Surrogate-model predictions for known or invented materials (not calculations)

tetragonal Ba2Al3Si4 (P4_2/nbc) by ML-r2SCAN → wavelength (dip in reflectance) 554 nm
monoclinic AgCuAsO4 (P2_1/c) by ML-r2SCAN → cohesive energy 3.92 eV/atom